Machine-learning estimates, not calculations

Formula, Space group, System, Functional, Remark, Result
cubic calcium fluoride, -, B-I pair (BCa–IF), surrogate HSE06, -, binding energy (energy released on pairing) for neutral pair from neutral constituents 2.01 eV
hexagonal gallium nitride, -, Ti-H pair (Ti_Ga–H_i), ML-predicted HSE06, shallow levels aren't counted, (0/2+) charge transition level above the VBM 2.05 eV
orthorhombic hafnium oxide (HfO2), Pca21, Ta-Be pair (Ta_Hf–Be_i), ML-HSE06, -, binding energy (energy released on pairing) for (Ta_Hf–Be_i)^{3+} from Ta_Hf^{1+} + Be_i^{2+} -0.13 eV
low quartz (silica), -, Ge-Nb pair (GeSi–NbSi), surrogate HSE06, -, binding energy (energy released on pairing) for Fermi energy at mid-gap 0 eV
β-gallium oxide, C2/m, Fe-Na pair (Fe_Ga–Na_i), estimated HSE06, -, binding energy (energy released on pairing) for neutral pair from neutral constituents 1.06 eV
hexagonal lanthanum oxide, P-3m1, Cd-Sc pair (CdLa–ScLa), surrogate HSE06, shallow levels aren't counted, (1−/0) charge transition level below the CBM 4.47 eV
c-indium oxide, -, P-Re pair (PIn–ReIn), ML-estimated HSE06, -, binding energy (energy released on pairing) for (P_In–Re_In)^{4+} from P_In^{2+} + Re_In^{2+} -0.51 eV
BAs, F-43m, "H migration by the interstitial mechanism, zinc-blende, charge +1", estimated r2SCAN, -, migration barrier 0.62 eV
zinc-blende ZnSe, -, "diffusion of interstitial C, net charge 0", estimated HSE06, -, migration barrier 1.11 eV
zinc-blende ZnS, F-43m, In-Mg pair (InZn–MgZn), surrogate HSE06, -, binding energy (energy released on pairing) for neutral pair from neutral constituents 0.03 eV
sinoite (disilicon dinitride oxide), -, Cd-Cu pair (Cd_Si–Cu_i), estimated HSE06, shallow levels aren't counted, (1−/0) charge transition level above the VBM 1.98 eV
zinc-blende gallium phosphide, -, "diffusion of interstitial Au, singly positive", estimated r2SCAN, -, migration barrier 0.55 eV
diamond cubic Si, Fd-3m, C on Si's site next to Mn on Si's site, ML-predicted HSE06, -, binding energy (energy released on pairing) for neutral pair from neutral constituents 0.58 eV
diamond-cubic germanium, -, "diffusion of the Fe_Ge-V_Ge complex, singly negative", ML-estimated HSE06, -, migration barrier 0.9 eV
tungstenite (tungsten disulfide), P63/mmc, Ge-N pair (GeW–NS), estimated HSE06, -, binding energy (energy released on pairing) for (Ge_W–N_S)^{2-} from Ge_W^{1-} + N_S^{1-} -0.43 eV
rock-salt magnesium oxide, -, "diffusion of the Mn_Mg-V_Mg complex, singly negative", estimated HSE06, -, migration barrier 2.41 eV